Estimated by a model fitted to DFT

Calculations on the N_O–Nᵢ complex in monoclinic hafnia with surrogate HSE yield an E_bind (positive = bound) for N_O⁻ + Nᵢ³⁻ → (N_O–Nᵢ)⁴⁻ of -0.56 eV.